Crystal  Space group  Case  Theory  IP [eV]
SrAl(BO3)F2  P63/m  (10-12) surface, from the bulk band edges  ML-hybrid DFT (HSE06)  9.11
(201̄) La₂O₃ surface  C2/m  from the bulk band edges  ML-DFT (r2SCAN)  5.71
(110) Ba₃MnPu₂O₉ surface  C2/c  from the bulk band edges  ML-r2SCAN+U  3.45
(100) Mg₂ZnPo₂Se surface  Cmc2₁  from the bulk band edges  ML-r2SCAN+rVV10  5.58
(112) Ba₂Fe₃O₃Se₂ surface  Cmm2  from the bulk band edges  ML-DFT (r2SCAN)  3.60
(010) Sc₂SSe₂ surface  Immm  from the bulk band edges  ML-r2SCAN+rVV10  5.61
PuVO3  P-1  (-112) surface, from the bulk band edges  ML-hybrid DFT (HSE06)  4.27
(101) Ba₂Ge surface  Pnma  from the bulk band edges  ML-hybrid DFT (HSE06)  2.33
(001) GdYPdO₄ surface  P2₁  from the bulk band edges  ML-DFT (r2SCAN)  5.64
(100) CaGe₂B₂O₈ surface  P1̄  from the bulk band edges  ML-DFT (r2SCAN)  7.90
(H3O)HSO4  P21/c  (010) surface, from the bulk band edges  ML-hybrid DFT (HSE06)  9.33
(210) In₆Si₂Sb₄P₁₀O₃₉ surface  P3̄  from the bulk band edges  ML-hybrid DFT (HSE06)  6.64
(111) K₄Y₃Sc₃Tl₂Te₁₂ surface  P4/mmm  from the bulk band edges  ML-hybrid DFT (HSE06)  4.32
(010) Ga₂Cr₃O₁₂ surface  Pbcn  from the bulk band edges  ML-hybrid DFT (HSE06)  10.60
(100) SrSi₂(TeO₃)₂Cl₂ surface  P2₁  from the bulk band edges  ML-DFT (r2SCAN)  6.91
(112) BiVO₄ surface  Cmcm  from the bulk band edges  ML-DFT (r2SCAN)  7.30